{"compound": "tetragonal LaMgPtO", "space_group": "P4/nmm, tetragonal", "method": "ML-HSE06", "magnetic moment per atom [Bohr magnetons per atom]": 0.000}